Pt3P2 (space group C2/c) | ML-r²SCAN | ħω_p 3.5 eV
Al2Ga6Ca (space group Immm) | ML-r²SCAN | ħω_p 5.3 eV
Bi2Ga4Er (space group P42/mnm) | ML-r²SCAN | ħω_p 4.5 eV
Ni3Pt2Y (space group Imm2) | ML-r²SCAN | ħω_p 3.6 eV
Y2ScSe4 (space group Imma) | ML-r2SCAN+rVV10 | ħω_p 3.2 eV
Co4MgP2 (space group Fmm2) | ML-r²SCAN | ħω_p 2.0 eV
GaIn2Ca6Ge (space group R-3m) | ML-r²SCAN | ħω_p 2.1 eV
AlPt4B (space group C2/c) | ML-r²SCAN | ħω_p 4.6 eV
La10Al8GaAg (space group F222) | ML-r²SCAN | ħω_p 1.8 eV
NbVSi (space group Pnma) | ML-r²SCAN | ħω_p 3.1 eV
MnRh2As (space group Immm) | ML-r²SCAN | ħω_p 4.4 eV
SrAl3Ag (space group P21/m) | ML-r²SCAN | ħω_p 4.3 eV
Al4FeZr (space group Cmcm) | ML-r²SCAN | ħω_p 2.9 eV
NiSe (nickel selenide) (space group P21/c) | ML-r²SCAN | ħω_p 2.6 eV
Sn6Mn6Mg (space group P6/mmm) | ML-r²SCAN | ħω_p 3.1 eV
Cd3Co (space group I4/mmm) | ML-r2SCAN+rVV10 | ħω_p 3.5 eV
Ni4PdSi4 (space group P-1) | ML-r²SCAN | ħω_p 4.3 eV
Tb2Nb13AgSn12 (space group Cmc21) | ML-r²SCAN | ħω_p 1.7 eV
TlPd4Ca2Sb3 (space group P-4m2) | ML-r²SCAN | ħω_p 4.4 eV
InNiLa (space group P-62m) | ML-r²SCAN | ħω_p 3.1 eV
La5Rh6Co (space group Pm-3m) | ML-r²SCAN | ħω_p 2.9 eV
SnV3 (space group P63/mmc) | ML-r²SCAN | ħω_p 1.9 eV
SrPd3Bi (space group Imma) | ML-r²SCAN | ħω_p 3.3 eV
Zn4V8La (space group I4/mmm) | ML-r²SCAN | ħω_p 2.0 eV